Values estimated by a neural network for real and hypothetical materials.

At the ML-DFT (r2SCAN) level, a-FeAlTa (atomic ratio Fe:Al:Ta = 51:46:3) (remark: a learned potential made the glass) shows a formation energy of -0.06 eV/atom. At the ML-r2SCAN+rVV10 level, glassy Zn–Al–In–O (20.8 at.% Zn, 13.7 at.% Al, 9.7 at.% In and 55.8 at.% O) (remark: a learned potential made the glass) shows a formation energy of -2.16 eV/atom. According to ML-r2SCAN+rVV10, glassy InGeSeS (atomic ratio In:Ge:Se:S = 10:14:6:70) (remark: a learned potential made the glass) has a formation energy of -0.20 eV/atom. According to ML-DFT (r2SCAN), a-CoMoBP (atomic ratio Co:Mo:B:P = 66:8:4:22) (remark: a learned potential made the glass) has a formation energy of -0.13 eV/atom.